Machine-learning estimates, not calculations

Task: estimate the ML-r2SCAN+rVV10 result for Imm2 Cu2SnTe3(121) on I4/mmm TiAl3(112).
Answer: ideal work of separation (W_sep) 1.5 J/m²

Task: estimate the ML-r2SCAN+rVV10 result for the V6Si5 (010)/Ho (0001) interface.
Answer: ideal work of separation (W_sep) 3.5 J/m²

Task: estimate the ML-r2SCAN+rVV10 result for the LuRh2 (100)/SrMnO3 (100) interface (remark: this method failed a lab check: work of separation).
Answer: ideal work of separation (W_sep) 3.7 J/m²

Q: What does ML-r2SCAN+rVV10 give for the ZrH2 (101)/TbAs (100) interface?
A: The ideal work of separation (W_sep) is 1.6 J/m².

Task: estimate the ML-r2SCAN+rVV10 result for the Y2BiO2 (001)/CoSn2 (110) interface.
Answer: ideal work of separation (W_sep) 2.2 J/m²

Task: estimate the ML-r2SCAN+rVV10 result for Ibam Ti6Ge5(010) on I4/mmm Y2BiO2(001).
Answer: ideal work of separation (W_sep) 2.5 J/m²

Task: estimate the ML-r2SCAN+rVV10 result for the Bi2Te3 (0001)/Dy2O2Te (103) interface.
Answer: ideal work of separation (W_sep) 0.3 J/m²

Task: estimate the ML-r2SCAN+rVV10 result for Fm-3m ErSb(100) on Fd-3m LaRu2(100).
Answer: ideal work of separation (W_sep) 2.1 J/m²

Q: What does ML-r2SCAN+rVV10 give for the W5Si3 (110)/PrCuS2 (001) interface (remark: this method failed a lab check: work of separation)?
A: The ideal work of separation (W_sep) is 2.1 J/m².

Q: What does ML-r2SCAN+rVV10 give for the LuNbO4 (010)/ferroelectric orthorhombic ZrO2 (100) interface?
A: The ideal work of separation (W_sep) is 2.9 J/m².

Q: What does ML-r2SCAN+rVV10 give for the Gd2BiO2 (001)/LaRh2 (110) interface?
A: The ideal work of separation (W_sep) is 2.8 J/m².

Task: estimate the ML-r2SCAN+rVV10 result for the NbO (110)/ScSi (010) interface.
Answer: ideal work of separation (W_sep) 1.6 J/m²

Task: estimate the ML-r2SCAN+rVV10 result for the YMg (110)/Y6WO12 (01-12) interface (remark: this method failed a lab check: work of separation).
Answer: ideal work of separation (W_sep) 1.9 J/m²

Q: What does ML-r2SCAN+rVV10 give for the LiGa (111)/hexagonal C (0001) interface?
A: The ideal work of separation (W_sep) is 0.5 J/m².

Q: What does ML-r2SCAN+rVV10 give for the SiO2 (101) (I-42d)/MgTiO3 (0001) interface?
A: The ideal work of separation (W_sep) is 2 J/m².

Task: estimate the ML-r2SCAN+rVV10 result for the Hf (0001)/Pb-terminated PbTiO3 (100) (tetragonal perovskite structure) interface (remark: this method failed a lab check: a work of adhesion's change between two substrates).
Answer: separation work 1.8 J/m²

Q: What does ML-r2SCAN+rVV10 give for the Pt3Si (10-1)/Cu2SnS3 (010) interface (remark: this method failed a lab check: work of separation)?
A: The ideal work of separation (W_sep) is 2 J/m².

Q: What does ML-r2SCAN+rVV10 give for the MgAu (111)/MgB2 (10-11) interface?
A: The ideal work of separation (W_sep) is 1.8 J/m².

Q: What does ML-r2SCAN+rVV10 give for the TiN (001)/LaInO3 (001) (orthorhombic perovskite structure) interface (remark: this method failed a lab check: a work of adhesion's change between two substrates)?
A: The separation work is 1.9 J/m².

Task: estimate the ML-r2SCAN+rVV10 result for the PrN (100)/Cu3NbS4 (110) interface.
Answer: ideal work of separation (W_sep) 1 J/m²

Q: What does ML-r2SCAN+rVV10 give for the PrCd (111)/NbRu (101) interface?
A: The ideal work of separation (W_sep) is 2.8 J/m².

Q: What does ML-r2SCAN+rVV10 give for P63/mmc Co(10-10) on P63/mmc AlTi4N3(0001)?
A: The ideal work of separation (W_sep) is 5.3 J/m².

Task: estimate the ML-r2SCAN+rVV10 result for the LaCd (111)/Tc (10-11) interface.
Answer: ideal work of separation (W_sep) 3.2 J/m²

Task: estimate the ML-r2SCAN+rVV10 result for P63/mmc Hf(10-11) on Pnma SrCaSi(001) (remark: this method failed a lab check: work of separation).
Answer: ideal work of separation (W_sep) 1.8 J/m²

Task: estimate the ML-r2SCAN+rVV10 result for the SnO2 (100)/AlInN2 (100) [wurtzite (11-20)] interface.
Answer: ideal work of separation (W_sep) 2.5 J/m²

Task: estimate the ML-r2SCAN+rVV10 result for R-3m PdCoO2(01-12) on P42/mnm V8N(110).
Answer: ideal work of separation (W_sep) 4.4 J/m²

Q: What does ML-r2SCAN+rVV10 give for the TiSe (10-10)/NbSi2 (0001) interface?
A: The ideal work of separation (W_sep) is 2 J/m².

Task: estimate the ML-r2SCAN+rVV10 result for the Ni3Si (110)/UO3 (110) interface (remark: this method failed a lab check: work of separation).
Answer: ideal work of separation (W_sep) 2.1 J/m²

Task: estimate the ML-r2SCAN+rVV10 result for the ZrH2 (101)/ZrIr3 (100) interface.
Answer: ideal work of separation (W_sep) 4 J/m²

Q: What does ML-r2SCAN+rVV10 give for Fd-3m LiGa(100) on I4/mcm CoSn2(110)?
A: The ideal work of separation (W_sep) is 1.7 J/m².

Task: estimate the ML-r2SCAN+rVV10 result for the TiSi2 (001) (Fddd)/Ta2GaC (0001) interface.
Answer: ideal work of separation (W_sep) 4.7 J/m²

Task: estimate the ML-r2SCAN+rVV10 result for the PdCoO2 (01-15)/Nb3Sn (111) interface.
Answer: ideal work of separation (W_sep) 4.2 J/m²